Estimated by a model fitted to DFT

* wurtzite GaN in P63mc, Nb on Ga's site next to Sn on Ga's site: surrogate HSE06 (remark: shallow levels aren't counted) distance of the +2/+1 level below the conduction band 0.98 eV
* Cu2O in Pn-3m, Ti migration by the interstitial mechanism, cuprite, charge 0: surrogate HSE06 migration barrier 0.92 eV
* zinc-blende InP, interstitial Mo atom in the +1 charge state: surrogate r2SCAN migration barrier 0.99 eV
* anatase TiO2 in I41/amd, Br_O-N_i complex: ML-estimated HSE06 binding energy (positive if they attract) (Br_O(+1) + N_i(+3) → Br_O–N_i(+4)) -0.29 eV
* polar orthorhombic HfO2, complex of substitutional carbon on the oxygen sublattice and substitutional tin on the hafnium sublattice: ML-HSE06 (remark: shallow levels aren't counted) +2/-2 thermodynamic level below the CBM 2.95 eV
* 4H-SiC, Fe at an interstitial site immediately neighbouring substitutional Ti on the Si site: ML-estimated HSE06 (remark: shallow levels aren't counted) +1/0 transition level relative to the CBM (downward) 1.18 eV
* diamond cubic Si, first-neighbour pair formed by interstitial Fe and one Pt atom in place of a host Si atom: surrogate HSE06 (remark: shallow levels aren't counted) +1/0 charge-state transition energy above the VBM 0.46 eV
* α-Al2O3, Ba on Al's site next to a vacancy of Al: estimated HSE06 (remark: shallow levels aren't counted) -3/-4 level relative to the VBM 3.18 eV
* diamond-cubic Ge, Cu_i defect paired with Si substituting for Ge at nearest-neighbour distance: surrogate HSE06 binding energy associated with Si_Ge(0) + Cu_i(+1) → Si_Ge–Cu_i(+1) 0.04 eV
* Si3N4, O_i^+2, β-phase: surrogate r2SCAN migration enthalpy 1.35 eV
* wurtzite AlN, Mn substituting for Al paired with a N atom at an interstitial site: ML-estimated HSE06 neutral complex dissociation energy 1.7 eV
* cassiterite (SnO2), single La atom replacing Sn in the first coordination shell of the Sn vacancy: ML-predicted HSE06 binding energy of the complex formed via La_Sn(+1) + v_Sn(0) → La_Sn–v_Sn(+1) 3.01 eV